According to ML-r²SCAN, rhombohedral GaHfN (R-3m, rhombohedral) has an estimated electronic band gap of 0.0 eV.
According to ML-r²SCAN, amorphous W51Sc49 oxide (remark: a learned potential made the glass) has a DC dielectric constant of 14.